# Neural-network predictions for known or invented materials (not calculations)

crystal; symmetry; method; cohesive energy with spin-orbit coupling [eV/atom]
Mg4NiPd; No. 123; ML-r2SCAN; 2.9
Sr2AuTe; P21/m; ML-r2SCAN; 3.6
LaHf2Zn9; R-3m; ML-r2SCAN; 2.7
Hf4NiIr3; Pmmm; ML-r2SCAN; 6.8
Ni5Pt2Sb; No. 69; ML-r2SCAN; 4.5
Y2Zr6Nb3Al9; P4/mmm; ML-r2SCAN; 5.1
Pd3Se12Ta4; No. 12; ML-r²SCAN+rVV10; 4.8
VSeAu; I4mm; ML-r2SCAN; 4.0
Au4BiPd3; No. 139; ML-r2SCAN; 3.6
SrNiClO6; C2; ML-r2SCAN; 3.9
AsHf6Sb2Se4Te2; No. 8; ML-r²SCAN+rVV10; 5.2
Al2ClI2P; No. 2; ML-r²SCAN+rVV10; 3.4